Neural-network predictions for possibly hypothetical materials (not first-principles results)

When the (10-1) surface of La2NiGe (P21/m) is calculated with ML-RPBE, the RPBE adsorption energy of C is 1.86 eV. We ran ML-HSE06+D3 on Tl2SrTe2 (P4/nmm) and found that its predicted band gap is 0.76 eV. When a-Sb43S38Ge19 is calculated with ML-r2SCAN with HSE06's shift (remark: a learned potential made the glass; this method failed a lab check), the predicted E_Tauc is 0.54 eV. When the (10-10) surface of Sc3IrMn3Si2 (P-62m) is calculated with ML-DFT (r2SCAN), the WF is 3.35 eV. We ran ML-r2SCAN+rVV10 on P42/mnm IrO2(110) on Fm-3m Na2S(110), fit 3 (remark: this method failed a lab check) and found that its work of separation is 1.51 J/m². When the (20-1) surface of Li2SmGe2S7 (C2) (from the bulk band edges) is calculated with ML-r2SCAN+rVV10 (remark: 4f levels left out), the ionization potential (IP) is 6.10 eV. We ran ML-r2SCAN+rVV10 with HSE06 band edges on a Pnma TiSi(001) contact to R3m MoS2(0001) (remark: this method failed a lab check) and found that its n-type SBH is 0.41 eV. We ran an ML model of a dielectric-dependent hybrid+SOC on AgNbO3/K0.5Ag0.5Ta0.75Sb0.25O3 on NdScO3(001) (remark: this method failed a lab check) and found that its VBO (first layer relative to the second layer) is 0.81 eV.